Surrogate-model predictions (not simulated directly).

[ML-r2SCAN on a learned potential's paths] Fe₂O₃ (P2₁/c, No. 14), O vacancy diffusion, ion charge: -2, path: the easiest: migration barrier = 1.0 eV
[ML-HSE06 on a learned potential's paths] NaC₆O₃NH₂Br₂ (P-1, No. 2), interstitial Na (Naᵢ) diffusion, ion charge: 1, path: the easiest: migration barrier = 0.3 eV
[ML-r2SCAN on a learned potential's paths] Ti2CN (P4/mmm), N migration by the vacancy mechanism, path: the easiest: migration barrier = 4.2 eV
[ML-r2SCAN on a learned potential's paths] Al₁₄Mg₃O₂₄ (P-3m1, No. 164), O vacancy diffusion, ion charge: 3, path: the easiest: migration barrier = 1.6 eV